ML-r2SCAN+rVV10 predicts that the 1L PtTe<sub>2</sub>/Ti(10-11) interface has an unrelaxed work of adhesion of 2.88 J/m². ML-r2SCAN+rVV10 gives the 1L GaTe/Ir(111) interface an unrelaxed work of adhesion of 1.23 J/m². ML-r2SCAN+rVV10 gives the 1L GaSe/Pt<sub>3</sub>Sn(111) interface an unrelaxed work of adhesion of 0.61 J/m². ML-r2SCAN+rVV10 gives the 1L Sb<sub>2</sub>Te<sub>3</sub>/Co(0001) interface an unrelaxed work of adhesion of 1.46 J/m². ML-r2SCAN+rVV10 gives the 1L WS<sub>2</sub>/TiS<sub>2</sub> interface an unrelaxed work of adhesion of 0.28 J/m². ML-r2SCAN+rVV10 gives monolayer antimonene on Re(10-10) an unrelaxed work of adhesion of 3.23 J/m². ML-r2SCAN+rVV10 predicts that the 1L α-In<sub>2</sub>Se<sub>3</sub> (tetrahedral In down)/Mo(110) interface has an unrelaxed work of adhesion of 5.17 J/m². ML-r2SCAN+rVV10 gives monolayer ZrS2 on NiAl(110) an unrelaxed work of adhesion of 0.89 J/m². ML-r2SCAN+rVV10 predicts that monolayer PtTe2 on NiAl(110) has an unrelaxed work of adhesion of 1.08 J/m². ML-r2SCAN+rVV10 gives the 1L antimonene/Ca<sub>2</sub>N interface an unrelaxed work of adhesion of 1.77 J/m². ML-r2SCAN+rVV10 gives monolayer BiOI on WSi2(110) an unrelaxed work of adhesion of 0.60 J/m². ML-r2SCAN+rVV10 predicts that the 1L WSSe (Se side down)/Y(10-10) interface has an unrelaxed work of adhesion of 1.39 J/m². ML-r2SCAN+rVV10 predicts that the 1L ZrS<sub>2</sub>/ZrN(100) interface has an unrelaxed work of adhesion of 1.95 J/m². ML-r2SCAN+rVV10 predicts that the 1L HfSe<sub>2</sub>/Nb<sub>2</sub>CS<sub>2</sub> interface has an unrelaxed work of adhesion of 0.28 J/m². ML-r2SCAN+rVV10 predicts that the 1L PdSe<sub>2</sub>/NiSi<sub>2</sub>(111) interface has an unrelaxed work of adhesion of 1.84 J/m². ML-r2SCAN+rVV10 gives the 1L PtSe<sub>2</sub>/VSe<sub>2</sub> interface an unrelaxed work of adhesion of 0.30 J/m². ML-r2SCAN+rVV10 gives the 1L SnSe<sub>2</sub>/Co(10-10) interface an unrelaxed work of adhesion of 4.91 J/m². ML-r2SCAN+rVV10 gives the 1L MoTe<sub>2</sub>/Al(100) interface an unrelaxed work of adhesion of 0.41 J/m². ML-r2SCAN+rVV10 predicts that monolayer MoS2 on Co(0001) has an unrelaxed work of adhesion of 1.32 J/m². ML-r2SCAN+rVV10 predicts that the 1L TiS<sub>3</sub>/Rh(100) interface has an unrelaxed work of adhesion of 3.23 J/m². ML-r2SCAN+rVV10 gives the 1L α-In<sub>2</sub>Se<sub>3</sub> (tetrahedral In down)/W(110) interface an unrelaxed work of adhesion of 5.14 J/m². ML-r2SCAN+rVV10 gives the 1L WS<sub>2</sub>/AuIn<sub>2</sub>(111) interface an unrelaxed work of adhesion of 0.40 J/m². ML-r2SCAN+rVV10 predicts that the 1L MoSi<sub>2</sub>N<sub>4</sub>/NbC(100) interface has an unrelaxed work of adhesion of 0.46 J/m². ML-r2SCAN+rVV10 predicts that monolayer GaTe on Zr(0001) has an unrelaxed work of adhesion of 2.22 J/m². ML-r2SCAN+rVV10 predicts that monolayer ZrS3 on Ti(10-11) has an unrelaxed work of adhesion of 6.76 J/m². ML-r2SCAN+rVV10 predicts that monolayer GaTe on Sb(01-12) has an unrelaxed work of adhesion of 0.29 J/m². ML-r2SCAN+rVV10 predicts that the 1L BiOCl/VN(100) interface has an unrelaxed work of adhesion of 0.42 J/m². ML-r2SCAN+rVV10 gives monolayer MoTe2 on Rh(111) an unrelaxed work of adhesion of 1.68 J/m². ML-r2SCAN+rVV10 gives the 1L HfSe<sub>2</sub>/NiSi<sub>2</sub>(111) interface an unrelaxed work of adhesion of 0.58 J/m². ML-r2SCAN+rVV10 gives the 1L BiOBr/Cd(10-10) interface an unrelaxed work of adhesion of 0.28 J/m². ML-r2SCAN+rVV10 predicts that the 1L InSe/Tl(10-10) interface has an unrelaxed work of adhesion of 0.36 J/m². ML-r2SCAN+rVV10 gives monolayer WSe2 on Au(100) an unrelaxed work of adhesion of 0.70 J/m².